Machine-learning estimates, not calculations

Task: estimate the estimated r2SCAN+rVV10 result for the Pt(001)–VN(001) interface (remark: this method has passed no lab check, and failed one on pairs that react).
Answer: work of separation (WoS) 2.7 J/m2

Task: estimate the estimated r2SCAN+rVV10 result for NiAl(110) on top of Pr2O2Te(101) (remark: this method failed a lab check: work of separation).
Answer: work of interfacial separation 0.9 J/m2